Approximate values from a learned model for materials that may not exist

BaCu2As2 (I4/mmm), (101) surface
functional: ML-BEEF-vdW, on RPBE's structures
energy of adsorption E_ad of hydrogen at the BEEF-vdW level: 0.0 eV

Ti2Zr2Hg2C3 (P-3m1), (0001) slab
functional: ML-RPBE
DFT (RPBE) adsorption energy for N*: 2.0 eV

HfLa4NbSi4 (Pna2_1), (010) slab
functional: an ML model of the study of adsorption in HSE06 (starting from r2SCAN's structures)
energy of adsorption of OH from the Heyd–Scuseria–Ernzerhof (HSE06) functional: -2.2 eV

BaLa2Ge18 (P63), (21-31) surface
functional: an ML model of the study of adsorption in HSE06 (starting from r2SCAN's structures)
E_ad of O using HSE06: -0.5 eV

ScTi5O4N2 (P-3m1), (0001) slab
functional: ML-RPBE
DFT (RPBE) adsorption energy for O*: -0.9 eV

CePu2PN5 (I4/mcm), (101) surface
functional: ML-RPBE
DFT (RPBE) adsorption energy for O*: -0.9 eV

ZrRhSi (Pnma), (101) slab
functional: ML-RPBE
DFT (RPBE) adsorption energy for N*: -1.4 eV

Ta3Ru8Sn5 (Cmmm), (111) slab
functional: an ML model of the study of adsorption in HSE06+D4 (starting from r2SCAN's structures)
ΔE_O* (HSE06+D4): -1.1 eV

CaCuZn (C2/m), (10-1) slab
functional: an ML model of the study of adsorption in HSE06 (starting from r2SCAN's structures)
E_ad of S using HSE06: -2.3 eV

germanium disulfide (Ibam), (110) slab
functional: an ML model of the study of adsorption in HSE06+D4 (starting from r2SCAN+rVV10's structures)
HSE06-D4 adsorption energy of CO: -0.1 eV

IrSbTe (P2_13), (100) slab
functional: ML-RPBE
DFT-RPBE CO adsorption energy: -1.6 eV

Y8GeP3S4 (R-3m), (01-15) slab
functional: ML-RPBE
DFT-RPBE OH adsorption energy: -1.2 eV